A neutral Si vacancy defect ($\mathrm{Vac_{Si}}$) in Nb$_5$Si (Cmmm) (at the Si-rich extreme) was studied in ML-r2SCAN meta-GGA, where its E$_{form}$ equals 3.50 eV.
Within ML-r2SCAN+U, a neutral O vacancy defect ($\mathrm{Vac_{O}}$) in TiCrO$_2$ (R$\bar{3}$m) (at the O-rich extreme) is found to have an E$_{form}$ of 5.42 eV.
A neutral O vacancy in La2O3 (Ia-3) (O-rich) was studied in ML-r2SCAN meta-GGA, where its E$_{form}$ equals 6.65 eV.
A neutral Se vacancy defect ($\mathrm{Vac_{Se}}$) in Tl$_4$Te$_6$Se$_5$ (P31m) (at the Se-rich extreme) was studied in ML-r2SCAN meta-GGA, where its E$_{form}$ equals 0.74 eV.
Within ML-r2SCAN meta-GGA, a neutral Cu vacancy defect ($\mathrm{Vac_{Cu}}$) in Pt$_4$CuSb$_3$ (Cmcm) (at the Cu-rich extreme) is found to have an E$_{form}$ of 0.25 eV.
Within ML-r2SCAN+U, a neutral O vacancy defect ($\mathrm{Vac_{O}}$) in PO$_2$ (Pmma) (at the O-rich extreme) is found to have an E$_{form}$ of 3.33 eV.
Within ML-r2SCAN+rVV10, a neutral Li vacancy defect ($\mathrm{Vac_{Li}}$) in Li$_3$InTe$_4$ (P$\bar{4}$m2) (at the Li-rich extreme) is found to have an E$_{form}$ of 2.66 eV.
Within ML-r2SCAN+U, a neutral O vacancy in La2Mo2O7 (Pnnm) (O-rich) is found to have an E$_{form}$ of 4.71 eV.
Within ML-r2SCAN meta-GGA, a neutral Co vacancy defect ($\mathrm{Vac_{Co}}$) in Ce$_2$ZnCo$_2$Ir (P2$_1$/m) (at the Co-rich extreme) is found to have an E$_{form}$ of 0.58 eV.
A neutral Hf vacancy in HfO2 (I41/amd) (Hf-rich) was studied in ML-r2SCAN meta-GGA, where its E$_{form}$ equals 16.49 eV.
Within ML-r2SCAN+rVV10, a neutral Br vacancy defect ($\mathrm{Vac_{Br}}$) in BaSn$_2$Br$_6$ (R3) (at the Br-rich extreme) is found to have an E$_{form}$ of 2.65 eV.
A neutral Ba vacancy defect ($\mathrm{Vac_{Ba}}$) in K$_8$Ba$_7$Nb$_8$PoS$_{32}$ (P1) (at the Ba-rich extreme) was studied in ML-r2SCAN+rVV10, where its E$_{form}$ equals 6.53 eV.
A neutral F vacancy in BaGa(BO3)F2 (P-62c) (F-rich) was studied in ML-r2SCAN meta-GGA, where its E$_{form}$ equals 5.93 eV.
Within ML-r2SCAN meta-GGA, a neutral Ti vacancy defect ($\mathrm{Vac_{Ti}}$) in Rh$_2$TiAl (I4/mmm) (at the Ti-rich extreme) is found to have an E$_{form}$ of 2.85 eV.
Within ML-r2SCAN meta-GGA, a neutral Cl vacancy defect ($\mathrm{Vac_{Cl}}$) in C$_{24}$H$_{34}$Cl$_4$N$_2$O$_4$Ti (P$\bar{1}$) (at the Cl-rich extreme) is found to have an E$_{form}$ of 2.85 eV.
Within ML-r2SCAN meta-GGA, a neutral Zn vacancy defect ($\mathrm{Vac_{Zn}}$) in Ti$_5$ZnPb$_2$ (P4$_2$/mcm) (at the Zn-rich extreme) is found to have an E$_{form}$ of 2.01 eV.
Within ML-r2SCAN meta-GGA, a neutral Zn vacancy defect ($\mathrm{Vac_{Zn}}$) in YTmZnGe (F$\bar{4}$3m) (at the Zn-rich extreme) is found to have an E$_{form}$ of 0.40 eV.
A neutral Au vacancy defect ($\mathrm{Vac_{Au}}$) in AuF$_4$ (Fdd2) (at the Au-rich extreme) was studied in ML-r2SCAN meta-GGA, where its E$_{form}$ equals 5.24 eV.
A neutral N vacancy in ReScN2 (Cmcm) (N-rich) was studied in ML-r2SCAN meta-GGA, where its E$_{form}$ equals 1.70 eV.
A neutral Ca vacancy defect ($\mathrm{Vac_{Ca}}$) in Ca$_2$NF (Fd$\bar{3}$m) (at the Ca-rich extreme) was studied in ML-r2SCAN meta-GGA, where its E$_{form}$ equals 4.69 eV.
A neutral S vacancy defect ($\mathrm{Vac_{S}}$) in ordered GeTe$_{0.5}$S$_{0.5}$ (R$\bar{3}$m) (at the S-rich extreme) was studied in ML-r2SCAN meta-GGA, where its E$_{form}$ equals 1.82 eV.
Within ML-r2SCAN meta-GGA, a neutral Au vacancy defect ($\mathrm{Vac_{Au}}$) in CoFeAu$_4$S$_8$ (F$\bar{4}$3m) (at the Au-rich extreme) is found to have an E$_{form}$ of 0.92 eV.
Within ML-r2SCAN+rVV10, a neutral K vacancy defect ($\mathrm{Vac_{K}}$) in K$_8$SnSb$_4$ (Fd$\bar{3}$m) (at the K-rich extreme) is found to have an E$_{form}$ of 1.53 eV.
A neutral Te vacancy defect ($\mathrm{Vac_{Te}}$) in AgHg$_2$GaTe$_4$ (I$\bar{4}$2m) (at the Te-rich extreme) was studied in ML-r2SCAN+rVV10, where its E$_{form}$ equals 1.70 eV.